Estimates only: a machine-learned model predicted what each named method would give, and no value below is a calculation or measurement. Some random noise has been added.

We consider the Ag (111)-on-MgAl2O4 (001) (spinel type) interface carrying 4.6 atoms/nm² of B (remark: not checked against measurements), for which the ML-estimated DFT (r2SCAN) film-substrate work of separation (including relaxation, with the impurity remaining on the surface where it is more stable) is 0.39 J/m^2.
Method: ML-estimated hybrid DFT (HSE06); property: pair binding energy (neutral defects, energy cost of separating the pair); structure: a chlorine–manganese defect pair (Cl$_{i}$–Mn$_{i}$) in α-Ge; value: 0.3 eV.
The ML-estimated DFT (r2SCAN) number for the impurity-modified work of separation of Au (001) deposited over H at a coverage of 1/3 ML on VB (111) (CrB type) (remark: not checked against measurements) is about 1.88 J/m^2.
Note that the ML-estimated hybrid DFT (HSE06) pairing energy for neutral defects (energy cost of separating the pair) for P on Si's site next to interstitial Hf in diamond cubic Si (Fd-3m) is about 0.80 eV.
Density functional theory with ML-estimated hybrid DFT (HSE06) puts the complex binding energy for neutral pair from neutral constituents (isolated defects minus complex) for interstitial C next to interstitial Nb in diamond-cubic Ge (Fd-3m) at 2.29 eV.
The predicted segregation energy (energy change on moving the dopant from inside the semiconductor to its most stable interface site) for a substitutional Bi atom at the Lu/Si (111) interface (remark: an idealized interface), using ML-estimated DFT (r2SCAN), is about -1.8 eV.
Within ML-estimated r2SCAN+rVV10, the interfacial work of separation (both surfaces relaxed, impurity retained by the one that binds it more strongly) for NiAl (110) deposited over 13.5 Cl atoms per square nanometre on V2C (111) (ζ-Fe2N type) (remark: this method has passed no lab check, and failed one on pairs that react) comes to 1.8 J/m^2.
Q: What is the ML-estimated DFT (r2SCAN) segregation energy per atom (most stable interface position minus a position inside the semiconductor) for the amorphous TiO2/Ge (001) interface with a single N interstitial (remark: an idealized interface; a learned potential made the glass)? A: -1.37 eV.
Modelling the nearest-neighbour configuration of the B adatom and a single Al adatom in ML MoS2 with ML-estimated hybrid DFT (HSE06), one finds that the neutral complex binding energy is 1.3 eV.
The best-site segregation energy obtained with ML-estimated DFT (r2SCAN) for substitutional Ga at the interface of RhSn2 on Si (111) (remark: an idealized interface) is -0.89 eV.
Note on a Zr_{Si}-In_{Si} pair in zincblende SiGe (alloy in an ordered configuration): association energy (energy released on pairing) for neutral pair from neutral constituents with ML-estimated hybrid DFT (HSE06) is 0.08 eV.
